These notes report only estimates from a machine-learned model of what the named methods would give, not calculations or measurements. Some random noise has been added.

The ML-predicted r2SCAN+rVV10 result for the relaxed separation work of the Bi(0001)/Sc2O3(110) (bixbyite structure) stack with a sheet density of 1.2e15 zirconium atoms per cm² between the layers (remark: this method failed a lab check: a work of adhesion's change between two substrates) is 1.9 J/m².
With exchange and correlation described by ML-predicted r2SCAN+rVV10, the relaxed separation work (lower of the values for leaving the impurity on the film or on the substrate) for Tl(0001) on W2C(111) (ζ-Fe2N structure) with hydrogen at 8.2 atoms per nm² between them (remark: this method has passed no lab check, and failed one on pairs that react) is about 1.1 J/m².
Method: ML-predicted r2SCAN+rVV10; property: separation energy per unit area (after relaxation, impurity kept on the side that minimizes the energy); structure: an interface holding 0.60 ML of titanium between Ir(111) and HfO2(111) (baddeleyite structure) (remark: this method failed a lab check: a work of adhesion's change between two substrates); value: 2.4 J/m².
For reference, the ML-predicted r2SCAN+rVV10 impurity-modified work of separation for the Fe(110)/Sn-ended Zr2SnC(0001) (211 MAX structure) stack with 0.42 ML of nitrogen between the layers (remark: this method has passed no lab check, and failed one on pairs that react) is 1.37 J/m².
For Sn(100)/CoSi(110) (FeSi structure) with nitrogen at a coverage of 0.88 ML between film and substrate (remark: not checked against measurements), the relaxed separation energy per unit area at the ML-predicted r²SCAN level of theory is about 1.48 J/m².
If ML-predicted r2SCAN+rVV10 is used for Cr(110) deposited over 3.2e14 carbon atoms per square centimetre on NaF(001) (rock salt structure) (remark: this method failed a lab check: a work of adhesion's change between two substrates), the resulting work of adhesion (energy per area to part the interface into relaxed surfaces, leaving the impurity where the energy is lower) is 0.2 J/m².
Question: For Nb(110) on Al2O3(11-20) (corundum structure) with an amount of sulfur equivalent to 0.30 ML trapped beneath the film (remark: not checked against measurements), what is the relaxed work of separation in ML-predicted r²SCAN? Answer: 0.6 J/m².
Within ML-predicted r²SCAN, the relaxed work of separation (cost per unit area of detaching the film, with the impurity on the more favourable face) for the Bi(0001)-on-MoSi2(101) (molybdenum disilicide structure) interface carrying nitrogen at 9.7 atoms per nm² (remark: not checked against measurements) comes to 0.3 J/m².
ML-predicted r2SCAN+rVV10 | W(110) bonded to Co-ended CoSi(111) (FeSi structure) with a sheet density of 3.0e14 fluorine atoms per cm² in between (remark: this method has passed no lab check, and failed one on pairs that react) | relaxed work of adhesion | about 3.0 J/m²
